Estimates, from a fitted model

Zn2CuTlS4 (room temperature) — ML-estimated Debye temperature: 201 K
The ML-estimated lowest direct gap of MoF2 takes the value 2.19 electron-volts.
TbB2Cu2 (I4/mmm) has an ML-estimated lattice parameter a of 3.696 Angstrom.
Properties of W0.3Mo0.7S2
ML-estimated thermal conductivity k: 68 W m⁻¹ K⁻¹
Here we consider Eu4Ge23, which has an ML-estimated formation enthalpy of -0.26 eV atom⁻¹.
The ML-estimated bandgap characteristic of KC0.2O0.8Br4 is 2.25 eV.
Regarding Sm2Hf2O7, its ML-estimated melting point is 2600 K.
Figure 3. Structure of Rb(SbSe2)2, whose ML-estimated band gap is 1.07 electron-volts.